crystal & symmetry & method & minimum lattice contribution to the thermal conductivity [W m⁻¹ K⁻¹] \\
\hline
GeAsO$_{3}$F & P2$_{1}$/c & ML-r2SCAN+rVV10 & 0.74 \\